{"compound": "La3Al2GaSi3Au6", "space_group": "Pmmn", "method": "ML-DFT-r2SCAN", "Poisson ratio": 0.320}
{"compound": "Gd2ZnCu2S5", "space_group": "P-4", "method": "ML-r2SCAN shifted to the HSE06 gap", "birefringence at long wavelengths": 0.066}
{"compound": "Sc2ZnGeN4", "space_group": "I-42m", "system": "temp. 300 K", "method": "ML-DFT-r2SCAN", "median lifetime (heat carriers) [ps]": 26.5}
{"compound": "ZnMo8Ge2", "space_group": "Immm", "method": "ML-DFT-r2SCAN", "cohesive energy [eV/atom]": 4.96}
{"compound": "ScNi2(111) on Lu2SiO5(11-1)", "method": "ML-r2SCAN+rVV10 with HSE06 band edges", "remark": "this method failed a lab check", "hole barrier [eV]": 4.89}
{"compound": "Pm-3n Nb3Te(110) on R-3m Ba3V2O8(01-12)", "method": "ML-r2SCAN+rVV10", "interface dipole [eV]": 1.39}
{"compound": "NiGeB2O6", "space_group": "R-3", "method": "ML-r2SCAN+U", "magnetisation [T]": 0.229}
{"compound": "Te12SeS3O32", "space_group": "C2/m", "method": "ML-r2SCAN+rVV10", "predicted least direct gap slope with log volume [eV]": 0.05}